crystal & theory & remark & per-atom formation energy [eV/atom] \\
\hline
glassy silicon-arsenic-tellurium-sulfur (11 at.% Si, 33 at.% As, 15 at.% Te and 41 at.% S) & ML-r2SCAN+D3 & a learned potential made the glass & -0.18 \\
amorphous Sb37Se63 & ML-r2SCAN+D3 & a learned potential made the glass & -0.17 \\